Q: What does ML-r2SCAN with HSE06 band edges give for the Be_B defect in LiGeBO₄ (I4̄, tetragonal) (remark: further charges may be stable)?
A: The trap level Et − Ev (-1/0) is 1.95 eV.

Q: What does ML-r2SCAN with HSE06's shift give for amorphous B57Si39Li4 oxide (remark: a learned potential made the glass; this method failed a lab check)?
A: The estimated E_Tauc is 8.07 eV.

Task: estimate the ML-HSE06+SOC result for a Hg₀.₄₃₇₅Zn₀.₄₃₇₅Cd₀.₁₂₅Te/InAs₀.₇₅P₀.₁₈₇₅Sb₀.₀₆₂₅ heterostructure grown on InP₀.₅₆₂₅Sb₀.₄₃₇₅(110) (remark: this method failed a lab check).
Answer: conduction band discontinuity ΔEc (positive if higher in the second layer) -0.79 eV

Q: What does ML-r2SCAN give for SiO₂/HfO₂ (amorphous, dipole layer: Y oxide, cation dose: 3.6×10¹⁴/cm²) (remark: a learned potential made the glass; this method failed a lab check; the HfO2 is largely crystalline)?
A: The ΔVT is -0.389 V.

Task: estimate the ML-r2SCAN+rVV10 result for a (0 1 0)-oriented surface of MgBe₂Se₃ (Cc, monoclinic).
Answer: ionization energy 6.28 eV

Q: What does ML-r2SCAN with HSE06 band edges give for a film of ZrW₂ on GaN (0001̄) (remark: this method failed a lab check)?
A: The electron Schottky barrier is 0.42 eV.

Task: estimate the ML model of the study of a defect (r2SCAN+rVV10, against HSE06's band edges) result for the N_S defect in HgS (P3₂21, trigonal) (remark: further charges may be stable).
Answer: defect formation energy for a midgap Fermi level, minimized over the allowed atomic chemical potentials 3.80 eV

Q: What does ML-r2SCAN+rVV10 give for bilayer YTe3 (remark: this method failed a lab check)?
A: The work of separation is 0.380 J m-2.

Task: estimate the ML-r2SCAN result for largely disordered AlCa on a-HfSiO₄, interfacial oxygen 2 nm⁻² (remark: a learned potential made the glass).
Answer: ideal work of separation with unrelaxed surfaces 2.40 J m-2

Task: estimate the ML-r2SCAN result for glassy FeCoAlP (atomic ratio Fe:Co:Al:P = 44:44:5:7) (remark: a learned potential made the glass; the modulus is about 15% above a fully relaxed glass's).
Answer: tensile modulus 154 GPa

Q: What does ML-r2SCAN give for a (2 0 1)-oriented surface of Sr₂TiPbO₆ (P4/mmm, tetragonal)?
A: The surface energy γ is 1.01 J m-2.

Task: estimate the ML-r2SCAN result for Mo₃Ir on a-ZrO₂ (remark: a learned potential made the glass).
Answer: ideal work of separation with unrelaxed surfaces 3.03 J m-2

Task: estimate the ML-r2SCAN+rVV10 result for Mg₄Be₂Cd₆Te₉S₃ (P3̄m1, trigonal).
Answer: isotope-pure κph at T = 300 K, averaged over directions (BTE, r2SCAN) 2.07 W/mK

Task: estimate the ML-r2SCAN with HSE06 band edges result for Ni on Ga's site in GaAlP2 (P-4m2) (remark: further charges may be stable).
Answer: trap level Et − Ev (-1/0) 0.90 eV

Q: What does ML-RPBE give for a (0 0 1)-oriented surface of Ca₃Ga₂Ge₄ (C2/m, monoclinic)?
A: The energy of nitrogen adsorption with the revised Perdew–Burke–Ernzerhof (RPBE) functional is 0.30 eV.

Task: estimate the ML-r2SCAN result for Li₅BN₄ (P4/mmm, tetragonal).
Answer: CBM effective mass 0.63 m0

Task: estimate the ML-HSE06+SOC result for a MgS/InAlP (In fraction 0.6875) heterostructure grown on GaAs(001) (remark: this method failed a lab check).
Answer: valence band discontinuity ΔEv (positive if higher in the first layer) -2.06 eV

Task: estimate the ML-r2SCAN result for Ti₂Zn₃Ga₄Ni₁₅ (Cmmm, orthorhombic).
Answer: estimated band-gap energy 0.00 eV

Q: What does an ML model of the study of a defect (r2SCAN+rVV10, against HSE06's band edges) give for the Hᵢ defect in CaBiS₂Br (P4/nmm, tetragonal) (remark: further charges may be stable)?
A: The defect formation energy for a midgap Fermi level, minimized over the allowed atomic chemical potentials is 0.56 eV.

Task: estimate the ML-r2SCAN+rVV10 result for Hf–Al–O–N glass (20.9 at.% Hf, 19.3 at.% Al, 38.3 at.% O and 21.6 at.% N) (remark: a learned potential made the glass).
Answer: tensile modulus 168 GPa

Task: estimate the ML-r2SCAN+rVV10 with HSE06 band edges result for RuAl (110) on Nb₂O₅ (111).
Answer: electron Schottky barrier 0.55 eV

Task: estimate the ML-HSE06+SOC result for Zn0.25Cd0.75Se/In0.6875Ga0.3125As0.5Sb0.5 on InAs0.8125P0.1875(001) (remark: this method failed a lab check).
Answer: valence band discontinuity ΔEv (positive if higher in the first layer) -1.25 eV

Q: What does ML-r2SCAN give for amorphous Zr60Ta29Cu11 (remark: a learned potential made the glass; the modulus is about 15% above a fully relaxed glass's)?
A: The tensile modulus is 76 GPa.

Q: What does an ML model of a dielectric-dependent hybrid+SOC give for a PbZr₀.₅Ti₀.₅O₃/LaScO₃ heterostructure grown on SrTiO₃(001) (remark: this method failed a lab check)?
A: The valence band discontinuity ΔEv (positive if higher in the first layer) is 0.96 eV.